A fitted model's guesses for real and hypothetical materials.

When As1 Ba3 Sb1 [#14] is calculated with ML-r²SCAN+rVV10, the transverse wave speed cT is 1.62 km s⁻¹.

We ran ML-r²SCAN+U on Ge1 La2 O8 Sr2 Zn1 [#12] and found that its transverse wave speed cT is 3.13 km s⁻¹.

When C6 Mg2 Mn1 [#229] is calculated with ML-r2SCAN, the transverse wave speed cT is 4.72 km s⁻¹.

We ran ML-r2SCAN on Co1 Ge4 Pd3 Sr2 [#115] and found that its transverse wave speed cT is 2.20 km s⁻¹.

We ran ML-r2SCAN on ScGaO3 [Pnma] and found that its transverse wave speed cT is 4.19 km s⁻¹.

When Ba1 P1 Se3 [#14] is calculated with ML-r²SCAN+rVV10, the transverse wave speed cT is 1.68 km s⁻¹.

When Ir5 La4 Ni11 Si12 [#22] is calculated with ML-r2SCAN, the transverse wave speed cT is 2.77 km s⁻¹.

We ran ML-r2SCAN on Ba4 In1 Zn2 [#166] and found that its transverse wave speed cT is 1.46 km s⁻¹.

When Al1 Ge2 Te1 [#164] is calculated with ML-r²SCAN+rVV10, the transverse wave speed cT is 2.23 km s⁻¹.

When Co2 Mn1 Sn1 [#123] is calculated with ML-r2SCAN, the transverse wave speed cT is 3.15 km s⁻¹.

When N4 Ra2 Sc1 [#139] is calculated with ML-r2SCAN, the transverse wave speed cT is 2.21 km s⁻¹.

When Fe7 Nd2 O18 [#2] is calculated with ML-r²SCAN+U, the transverse wave speed cT is 3.39 km s⁻¹.

We ran ML-r2SCAN on Co2 Sr1 Zn3 [#62] and found that its transverse wave speed cT is 2.22 km s⁻¹.

When Cu4 La1 Zn6 [#187] is calculated with ML-r2SCAN, the transverse wave speed cT is 1.99 km s⁻¹.

When beta-diselenium dibromide is calculated with ML-r²SCAN+rVV10, the transverse wave speed cT is 1.29 km s⁻¹.

When Ag16 Cr16 O41 Sn2 [#8] is calculated with ML-r2SCAN, the transverse wave speed cT is 2.69 km s⁻¹.

We ran ML-r2SCAN on Ca6RhAg5 [Cmmm] and found that its transverse wave speed cT is 1.93 km s⁻¹.

We ran ML-r2SCAN on Lu1 Nb7 O19 [#188] and found that its transverse wave speed cT is 3.04 km s⁻¹.

When ErSeP4 [Pbam] is calculated with ML-r2SCAN, the transverse wave speed cT is 2.72 km s⁻¹.

When SrLaPtZn [Amm2] is calculated with ML-r2SCAN, the transverse wave speed cT is 1.55 km s⁻¹.

We ran ML-r²SCAN+rVV10 on Ag1 Ba1 S3 Sc1 [#63] and found that its transverse wave speed cT is 2.56 km s⁻¹.

We ran ML-r2SCAN on TaCoRuAl [F-43m] and found that its transverse wave speed cT is 3.12 km s⁻¹.

We ran ML-r²SCAN+U on Cd1 Ni4 O5 [#71] and found that its transverse wave speed cT is 3.51 km s⁻¹.

When Al1 F6 Li1 Rb2 [#166] is calculated with ML-r2SCAN, the transverse wave speed cT is 2.59 km s⁻¹.